Estimated by a model fitted to DFT

cubic LuIr₂(111) deposited on trigonal Ti₆O(0001) was studied in ML-estimated r2SCAN+rVV10, where its work of separation per unit area equals 6.21 J m-2. cubic PrH₂(111) deposited on hexagonal AuSn(101̄0) was studied in ML-estimated r2SCAN+rVV10, where its work of separation per unit area equals 1.39 J m-2. Within ML-estimated r2SCAN+rVV10, cubic LaRu₂(100) deposited on orthorhombic SrBi₂Ta₂O₉(100) (remark: this method failed a lab check: work of separation) is found to have a work of separation per unit area of 2.74 J m-2. Within ML-estimated r2SCAN+rVV10, orthorhombic HfSi₂(021) deposited on tetragonal BaTe₃(101) (remark: this method failed a lab check: work of separation) is found to have a work of separation per unit area of 0.94 J m-2.